{"formula": "monoclinic Sc8Ge4Te5As", "sg": "Pm, No. 6", "xc": "ML-r²SCAN", "optical reflectivity R at 633 nm [%]": 42.0}
{"formula": "hexagonal CaCuGa", "sg": "P6_3mc, No. 186", "xc": "ML-r2SCAN+rVV10", "mean imaginary part of the interband dielectric function from 800 to 2500 nm": 26.2}